Estimates, from a fitted model

Columns: ML-estimated bulk modulus [gigapascals]; ML-estimated formation enthalpy [eV per atom]; ML-estimated melting point [K]; ML-estimated hardness [GPa]; ML-estimated Young modulus [GPa]
FeMoTb$_2$O$_6$ is 160 -2.86 1869 9.0 168
PbMnS$_3$ is 44.9 -0.59 1109 1.91 60
Ga$_{1.46}$Fe$_{0.54}$O$_3$ is 205 -2.07 1739 11.7 228
PtAg$_2$ is 158 -0.03 1474 2.14 140
HB [P63mc] is 9.2 -0.07 323 2.40 18.5
Ta$_{3.69}$Sb$_{0.31}$ is 192 -0.09 2566 5.2 203
B$_{3.8}$Al$_{0.2}$C is 221 -0.11 2492 28.5 418
AgIn is 68 -0.07 666 0.97 52